Estimated by a model fitted to DFT

{"compound": "Fd-3m LuRh2(100) on Pm-3m LiTl(100)", "method": "ML-estimated r²SCAN+rVV10", "work of separation [J/m²]": 2.4}